Surrogate-model predictions.

| crystal | symmetry | case | functional | remark | result |
|---|---|---|---|---|---|
| MgZnScAlSe5 | P3m1 | (01-12) surface | ML-r2SCAN+rVV10 | - | surface energy 0.60 J/m2 |
| orthorhombic NiAsPH4O4 | Pmma | - | ML-r2SCAN+rVV10 | without LO-TO splitting | highest zone-center phonon frequency 3147 cm-1 |
| (103)-oriented tetragonal RaNiO3 surface | P4mm | - | an ML model of the study of adsorption in HSE06+D4 (starting from r2SCAN's structures) | - | adsorption energy of CO by HSE06+D4 -1.11 eV |
| rhombohedral LiSc4Ni3 | R-3m | - | ML-r²SCAN | - | formation energy -0.30 eV/atom |